Estimates, from a fitted model

For each compound: ML-estimated lattice constant a [Å]; ML-estimated energy of formation [eV per atom]
cubic RbAsO₃ [Pm3̄m, no. 221]: 5.361 -1.75
cubic Sr₃Cd₅In₂O₁₁ [F4̄3m, no. 216]: 8.32 -1.96
hexagonal LiFe₆Sn₆ [P6/mmm, no. 191]: 5.680 -0.07
Ti0.83Zr0.17C [Fm-3m]: 4.776 -0.97
cubic Ru₀.₈₇Ir₀.₁₃Se₂ [Pa3̄, no. 205]: 6.39 -0.55
cubic PRh₂W₃ [P4₁32, no. 213]: 6.96 -0.29
hexagonal Ba₃MgTa₂Se₉ [P6₃/mmc, no. 194]: 7.32 -1.55
trigonal Na₃TmV₂O₈ [P3̄m1, no. 164]: 6.82 -2.70
cubic Ce₂.₂₅La₀.₇₅Te₄ [I4̄3d, no. 220]: 10.46 -1.73
trigonal Na₂CrPbF₇ [P3₁21, no. 152]: 7.47 -2.84
tetragonal MnPt₁.₈Pd₃.₂P [P4/mmm, no. 123]: 3.754 -0.46
cubic Cs₂SI₆ [Fm3̄m, no. 225]: 11.37 -0.74
tetragonal La(GeRe)₂ [I4/mmm, no. 139]: 5.144 -0.44
NaY3F10 [Fm-3m]: 7.63 -4.24
trigonal Pr₄Fe₂As₅ [P3̄m1, no. 164]: 4.234 -1.20
rhombohedral Ba₁₃Sn₁₀H₁₂O₃₄F₁₀ [R3̄, no. 148]: 7.22 -2.46
YZn20Os2 [Fd-3m]: 11.88 -0.16
trigonal SrRuWO₆ [P312, no. 149]: 5.249 -2.17
cubic Sr₂HoIrO₆ [Fm3̄m, no. 225]: 7.36 -2.65
cubic BHfMoTiV [Im3̄m, no. 229]: 4.037 -0.43
TbZn2Ge2 [I4/mmm]: 4.163 -0.47
hexagonal TbHg₂ [P6/mmm, no. 191]: 4.738 -0.53
tetragonal CdNiCl₄ [I4/mcm, no. 140]: 5.458 -1.15
Ca0.83Y0.3F2.17 [Fm-3m]: 5.535 -4.16